Crystal; Symmetry; Theory; Remark; Result
β-(AlxIn1−x)2O3 (x = 0.75)–β-AlGaO3 heterointerface on β-Al0.75In0.25GaO3(010); -; an ML model of a dielectric-dependent hybrid+SOC; this method failed a lab check; conduction band discontinuity ΔEc (positive if higher in β-AlGaO3) 0.29 eV
Gd6O12W; R-3; ML-r2SCAN; -; bulk modulus 150 GPa